Calculated results with some random noise added

Formula  System  Theory  Fixed-charge binding energy for Ti_Hf(+1) + Zr_Hf(0) → Ti_Hf–Zr_Hf(+1) [eV]
polar orthorhombic HfO2  Ti_Hf-Zr_Hf pair  approximate HSE06  -0.78